Surrogate-model predictions

ThPt3O8 (thorium platinum oxide) (No. 206) was studied in ML-r2SCAN meta-GGA, where its electronic permittivity equals 7.7. SnMg3P2Se2 (No. 1) was studied in ML-r2SCAN meta-GGA, where its electronic permittivity equals 5.9. Within ML-r2SCAN+rVV10, amorphous As-Sn-S-In (34 at.% Sn, 20 at.% S and 8 at.% In, balance As) (remark: a learned potential made the glass) is found to have a Young's modulus of 41 GPa. Within ML-r2SCAN meta-GGA, intermetallic Ru6AgIn5 (No. 10) is found to have an energy of formation of 0.1 eV per atom. Within ML-r2SCAN meta-GGA, AlAgP2O6 (No. 43) (remark: without LO-TO splitting) is found to have a top optical phonon of 1213 cm⁻¹. Within ML-r2SCAN meta-GGA, intermetallic Y2Pt4In3 (No. 217) is found to have an energy of formation of -0.9 eV per atom. Within ML-r2SCAN+rVV10, amorphous Te-Ge-Ga (21 at.% Ge and 14 at.% Ga, balance Te) (remark: a learned potential made the glass) is found to have a Young's modulus of 24 GPa. bilayer V2O5 was studied in ML-r2SCAN+rVV10 (remark: this method failed a lab check), where its work of separation equals 0.43 J/m². the 4H-SiC–amorphous Al0.6Ga0.4O1.5 interface was studied in ML-r2SCAN with hybrid band edges (remark: a learned potential made the glass; this method failed a lab check), where its electron barrier equals 0.0 eV. Mn3Ga(112) (I4/mmm) on top of MgO(100) (Fm-3m) was studied in ML-r2SCAN+rVV10 with HSE06 band edges (remark: this method failed a lab check), where its electron barrier equals 3.5 eV. Within ML-HSE06+SOC, the InGaP (In fraction 0.5625)/CdMgSe (Cd fraction 0.0625) heterojunction on InAs(001) (remark: this method failed a lab check) is found to have an electron barrier from the first layer into the second of 0.7 eV. Within ML-r2SCAN with HSE06 band edges, the point defect Ca_{W} in scheelite calcium tungstate (remark: further charges may be stable) is found to have a transition level above valence band (0/-1) of 2.1 eV.